compound; symmetry; case; functional; remark; (+1/0) CTL above the VBM [eV]
MgCaSi2O6; C2/c, No. 15; copper-for-silicon substitution (Cu_{Si}); ML-r²SCAN with HSE06 band edges; further charges may be stable; 0.89
BeAl2SnN4; Cm; N on Sn's site; ML-DD-RSH-CAM; further charges may be stable; 2.12
AgInGeTe4; I-4; Sn on In's site; ML-DFT-HSE06; further charges may be stable; 0.92
ULi7Sr2B6S17; P1, No. 1; boron self-interstitial (B_{i}); ML-DFT-HSE06; further charges may be stable; 1.77
Al3CuAs2Se2; P-4m2, No. 115; magnesium-for-copper substitution (Mg_{Cu}); ML-DFT-HSE06; further charges may be stable; 1.93
ZnCdSi2P4; I-4, No. 82; indium-for-cadmium substitution (In_{Cd}); ML-r²SCAN with HSE06 band edges; further charges may be stable; 2.08
K2NaB3P4; R3m; Se on P's site; ML-r²SCAN with HSE06 band edges; further charges may be stable; 1.74
Ga2AlN3 (gallium aluminum nitride); Imm2, No. 44; silicon-for-gallium substitution (Si_{Ga}); ML-DD-RSH-CAM; further charges may be stable; 4.31
BeIn2S4 (beryllium indium sulfide); Fd-3m, No. 227; sulfur on the beryllium site (S_{Be}); ML-r²SCAN+rVV10 with HSE06 band edges; further charges may be stable; 0.85
Mg2VN3 (magnesium vanadium nitride); Cmc21, No. 36; interstitial hydrogen (H_{i}); ML-DFT-HSE06; further charges may be stable; 2.20
Na4GeO4; P-1, No. 2; magnesium-for-sodium substitution (Mg_{Na}); ML-r²SCAN with HSE06 band edges; further charges may be stable; 4.48
GaAl4P5 (gallium aluminum phosphide); Imm2, No. 44; phosphorus on the gallium site (P_{Ga}); ML-DFT-HSE06; further charges may be stable; 1.51
Sc2BaSi3S10; P21/m, No. 11; yttrium-for-barium substitution (Y_{Ba}); ML-DD-RSH-CAM; further charges may be stable; 3.07
BiVO4 (bismuth vanadium oxide); I41/amd, No. 141; chlorine-for-oxygen substitution (Cl_{O}); ML-DFT-HSE06; further charges may be stable; 2.42
tysonite LaF3; P-3c1, No. 165; lanthanum self-interstitial (La_{i}); ML-r²SCAN with HSE06 band edges; further charges may be stable; 7.79
AgMg2InS4; I-42m; F on S's site; ML-r²SCAN+rVV10 with HSE06 band edges; further charges may be stable; 1.90
Si; Fd-3m, No. 227; interstitial nitrogen (N_{i}); ML-DFT-r2SCAN; further charges may be stable; 0.32
MgInCrS4; Imma; interstitial H; ML-r²SCAN with HSE06 band edges; further charges may be stable; 1.94
Ag2SeO3; P21/c, No. 14; chlorine-for-oxygen substitution (Cl_{O}); ML-DFT-HSE06; further charges may be stable; 1.77
AlF3 (aluminum fluoride); R-3c, No. 167; platinum-for-aluminum substitution (Pt_{Al}); ML-DFT-HSE06; further charges may be stable; 4.16
Li2PdO2 (lithium palladium oxide); Immm, No. 71; scandium-for-palladium substitution (Sc_{Pd}); ML-DFT-HSE06; further charges may be stable; 2.18
SnBeAsP; I212121, No. 24; tin on the beryllium site (Sn_{Be}); ML-DFT-HSE06; further charges may be stable; 1.36
eulytine-type Bi4Ge3O12; -; nitrogen-for-germanium substitution (N_{Ge}); ML-DFT-HSE06; further charges may be stable; 1.73
AgGaS2 (silver gallium sulfide); I-42d, No. 122; carbon-for-gallium substitution (C_{Ga}); ML-r²SCAN with HSE06 band edges; further charges may be stable; 1.61